Estimates, from a fitted model

Columns: ML-estimated band gap [electron volts]; ML-estimated T_m [kelvin]
K₂MnH₉ [P6̄2m] = 3.6 590
Sr₂.₈₂Ca₀.₁₈As₂ = 1.4 1682
Ge0.5TePb0.5 = 0.49 824
Hf0.15C2.85N4 [Fd-3m] = 4.2 669
Na₃Ba₄Al₃Si₃Ge₂ = 0.34 1194
BaCuSO = 1.5 1336
SrTeMo₂O₉ = 3.1 1091
La2S2Se = 2.6 1885
K₁₉H₁₉C₄N₄Se₁₉O₇ = 2.5 595
Cu₀.₁₉Li₀.₈₁GaO₂ = 3.2 1571
K₃Sc₃Nb₂Pd₃S₁₄ = 1.3 1322
K₀.₉₉Li₀.₀₁Ta₃Te₂O₁₂ = 4.0 1469
BaTe0.25Se0.75 = 3.3 2031
Bi₁.₉₉Ca₀.₀₁Se₃ = 0.32 991
ZnAlLaO₄ = 4.9 1812
Mn2Ru2O7 = 0.54 1566